Surrogate-model predictions

m-HfO2, first-neighbour pair formed by the Be_Hf substitutional defect and the La_Hf substitutional defect
functional: ML-estimated HSE06
binding energy (positive if they attract) (Be_Hf(-2) + La_Hf(-1) → Be_Hf–La_Hf(-3)): 0.28 eV